Estimated by a model fitted to DFT

- Pb(110) [Fm-3m]/Be(0001) [P63/mmc]: ML-estimated r²SCAN+rVV10 work of separation 1.29 J/m²
- CdTe(110) [F-43m]/RbTbSe2(10-14) [R-3m]: ML-estimated r²SCAN+rVV10 work of separation 0.38 J/m²
- HfRu(110) [Pm-3m]/NbP(001) [I41md]: ML-estimated r²SCAN+rVV10 work of separation 4.24 J/m²
- Pnma YScO3(100) on P4/nmm LaSF(101): ML-estimated r²SCAN+rVV10 work of separation 1.22 J/m²